Machine-learning estimates, not calculations

Within ML-predicted r2SCAN+rVV10, P63/mmc Ti3Al(10-10) on P6/mmm LaCu2(0001) is found to have a work of separation W_sep of 3.28 J/m^2.

Within ML-predicted r2SCAN+rVV10, an InTe(111) (Fm-3m)/ThCu2P2(10-11) (P-3m1) stack (remark: this method failed a lab check: work of separation) is found to have a work of separation W_sep of 0.71 J/m^2.

Within ML-predicted r2SCAN+rVV10, an AlB2(0001) (P6/mmm)/NbIr(110) (P4/mmm) stack is found to have a work of separation W_sep of 5.02 J/m^2.

Within ML-predicted r2SCAN+rVV10, Pm-3n Mo3Ga(100) on P4/nmm TaMoN(001) is found to have a work of separation W_sep of 2.34 J/m^2.

an Ag(100) (Fm-3m)/RbSmS2(10-14) (R-3m) stack was studied in ML-predicted r2SCAN+rVV10 (remark: this method failed a lab check: work of separation), where its work of separation W_sep equals 0.84 J/m^2.

a Tm(10-10) (P6_3/mmc)/MnIr(112) (P4/mmm) stack was studied in ML-predicted r2SCAN+rVV10, where its work of separation W_sep equals 3.78 J/m^2.

P63/mmc CaIn2P2(0001) on F-43m AlP(111)A was studied in ML-predicted r2SCAN+rVV10, where its work of separation W_sep equals 1.32 J/m^2.

P63/mmc Ti2AlC(0001) on R-3m Ti5Al2C3(0001) was studied in ML-predicted r2SCAN+rVV10, where its work of separation W_sep equals 4.66 J/m^2.

Within ML-predicted r2SCAN+rVV10, an AuSn4(001) (Ccce)/WSi2(101) (I4/mmm) stack is found to have a work of separation W_sep of 1.46 J/m^2.

a Hf2Si(211) (I4/mcm)/Ti2AlC(0001) (P6_3/mmc) stack was studied in ML-predicted r2SCAN+rVV10, where its work of separation W_sep equals 4.11 J/m^2.

Within ML-predicted r2SCAN+rVV10, the LiGaO2(010)/Mo(110) interface (remark: this method failed a lab check: a work of adhesion's change between two substrates) is found to have a work of separation W_sep of 2.14 J/m^2.

Within ML-predicted r2SCAN+rVV10, a ThRh3(100) (Pm-3m)/CoAl(110) (Pm-3m) stack is found to have a work of separation W_sep of 4.51 J/m^2.

Within ML-predicted r2SCAN+rVV10, a Co3O4(110) (Fd-3m)/LaScO3(001) (Pnma) stack is found to have a work of separation W_sep of 2.62 J/m^2.

Fm-3m PtSn2(111) on P63/mmc Ta4AlC3(0001) was studied in ML-predicted r2SCAN+rVV10, where its work of separation W_sep equals 2.62 J/m^2.

Within ML-predicted r2SCAN+rVV10, a NiSb2(010) (Pnnm)/CaZn2As2(10-11) (P-3m1) stack (remark: this method failed a lab check: work of separation) is found to have a work of separation W_sep of 0.55 J/m^2.

Within ML-predicted r2SCAN+rVV10, Pn-3m SiC2N4(110) on F-43m GaP(110) is found to have a work of separation W_sep of 0.33 J/m^2.